Machine-learning estimates:

TiIr on an aluminum antimonide (001) substrate / ML-r²SCAN with HSE06 band edges (remark: this method failed a lab check) / n-SBH 0.92 eV
vanadium digermanide on an In2AsP (001) substrate / ML-r²SCAN with HSE06 band edges (remark: this method failed a lab check) / n-SBH -0.05 eV
ScRh on a gallium nitride (0001) substrate / ML-r²SCAN with HSE06 band edges (remark: this method failed a lab check) / n-SBH 0.71 eV
RuZn3 on an α-Ga2O3 (11-20) substrate / ML-r²SCAN with HSE06 band edges (remark: this method failed a lab check) / n-SBH 0.79 eV
CoSi2 on O-terminated diamond(001) / ML-r²SCAN with HSE06 band edges (remark: this method failed a lab check) / n-SBH 3.03 eV
Zr2Ni on a germanium (111) substrate / ML-r²SCAN with HSE06 band edges (remark: this method failed a lab check) / n-SBH 0.48 eV
MnCu2Al on a germanium (001) substrate / ML-r²SCAN with HSE06 band edges (remark: this method failed a lab check) / n-SBH 0.49 eV
titanium monoboride on a CdZnTe2 (001) substrate / ML-r²SCAN with HSE06 band edges (remark: this method failed a lab check) / n-SBH 0.80 eV
potassium on a diamond (110) substrate / ML-r²SCAN with HSE06 band edges (remark: this method failed a lab check) / n-SBH 3.63 eV
yttrium dodecaboride on an InGaP2 (001) substrate / ML-r²SCAN with HSE06 band edges (remark: this method failed a lab check) / n-SBH 0.57 eV
NbPd3 on a silicon (001) substrate, with Sb segregation / ML-r²SCAN with HSE06 band edges (remark: this method failed a lab check) / n-SBH 0.46 eV
ErPt2 on ZnO(0001) / ML-r²SCAN with HSE06 band edges (remark: this method failed a lab check; 4f levels left out) / n-SBH -0.53 eV
Sn4As3 on an indium phosphide (001) substrate / ML-r²SCAN with HSE06 band edges (remark: this method failed a lab check) / n-SBH 0.34 eV
WIr3 on a H-terminated diamond (001) substrate / ML-r²SCAN with HSE06 band edges (remark: this method failed a lab check) / n-SBH 4.85 eV
MoNi3 on a diamond (001) substrate / ML-r²SCAN with HSE06 band edges (remark: this method failed a lab check) / n-SBH 4.36 eV
Zr3Cu4Si2 on a c-BN (110) substrate / ML-r²SCAN with HSE06 band edges (remark: this method failed a lab check) / n-SBH 3.05 eV
TaS2 on InP(001) / ML-r²SCAN with HSE06 band edges (remark: this method failed a lab check) / n-SBH 0.36 eV
Cr3Ge on a β-Ga2O3 (100) substrate / ML-r²SCAN with HSE06 band edges (remark: this method failed a lab check) / n-SBH 0.48 eV
LaZn on an AlGaN2 (0001) substrate / ML-r²SCAN with HSE06 band edges (remark: this method failed a lab check) / n-SBH 0.90 eV
cobalt monosilicide on a gallium nitride (0001) substrate / ML-r²SCAN with HSE06 band edges (remark: this method failed a lab check) / n-SBH 0.77 eV
AuCu3 on a 4H-SiC (000-1) substrate / ML-r²SCAN with HSE06 band edges (remark: this method failed a lab check) / n-SBH 1.39 eV
triiron silicide on an aluminum nitride (10-10) substrate / ML-r²SCAN with HSE06 band edges (remark: this method failed a lab check) / n-SBH 2.66 eV
Hf5Sn3 on a 3C-SiC (110) substrate / ML-r²SCAN with HSE06 band edges (remark: this method failed a lab check) / n-SBH 0.41 eV
niobium-tin on a zinc oxide (10-10) substrate / ML-r²SCAN with HSE06 band edges (remark: this method failed a lab check) / n-SBH -0.10 eV
pentatungsten trisilicide on a gallium nitride (000-1) substrate / ML-r²SCAN with HSE06 band edges (remark: this method failed a lab check) / n-SBH 0.28 eV
ScIr on Si(110) / ML-r²SCAN with HSE06 band edges (remark: this method failed a lab check) / n-SBH 0.33 eV
Ag3In on a germanium (001) substrate / ML-r²SCAN with HSE06 band edges (remark: this method failed a lab check) / n-SBH 0.66 eV
MoPt2Si3 on an aluminum arsenide (110) substrate / ML-r²SCAN with HSE06 band edges (remark: this method failed a lab check) / n-SBH 0.99 eV
HfW2 on an O-terminated diamond (111) substrate / ML-r²SCAN with HSE06 band edges (remark: this method failed a lab check) / n-SBH 3.51 eV
La5Si3 on a 3C-SiC (001) substrate / ML-r²SCAN with HSE06 band edges (remark: this method failed a lab check) / n-SBH 0.42 eV
TiPt3 on a Ga2AsP (110) substrate / ML-r²SCAN with HSE06 band edges (remark: this method failed a lab check) / n-SBH 1.02 eV
vanadium phosphide on an AlGaN2 (000-1) substrate / ML-r²SCAN with HSE06 band edges (remark: this method failed a lab check) / n-SBH 1.27 eV